At the ML-HSE06 hybrid DFT level, CaSi3B2Ir2S6O7 (space group R-3) shows a predicted VBM–CBM gap of 3.36 eV.

According to ML-r2SCAN meta-GGA, Dy4TiSi2Pb15Se2O25 (space group C2) (remark: without LO-TO splitting) has a top zone-centre optical mode of 904 1/cm.

At the ML-r2SCAN meta-GGA level, La2Y2SiGeIr2 (space group P2) shows a plasma energy of 2.10 eV.

At the ML-HSE06 on a learned potential's paths level, vacancy-mediated Sr self-diffusion in Nb4Sr5O15 (space group P-3m1) (ion charge: 2, path: the easiest) shows an activation barrier for hopping of 0.68 eV.

According to ML-r²SCAN with HSE06 band edges, the Ge(001)–Ta2Se interface (remark: this method failed a lab check) has an n-SBH of 0.54 eV.

According to ML-r²SCAN+rVV10 with HSE06 band edges, a hexagonal NbN(10-10)/rhombohedral ZnPdF6(01-12) Schottky contact (remark: this method failed a lab check) has an n-SBH of 0.62 eV.

At the ML-r2SCAN meta-GGA level, Co8AlTaSi5Te4 (space group I-4) shows a shear modulus of 59 GPa.

At the ML-HSE06 hybrid DFT level, IrBi2ZnLaO7 (space group P6_322) shows a predicted VBM–CBM gap of 2.33 eV.